Estimates from a network trained on simulations for possibly hypothetical materials (not calculations).

1. ordered Ba0.5Ca0.5Al2O4 in Imm2: ML-DFT (r2SCAN) electron Frohlich coupling 2.75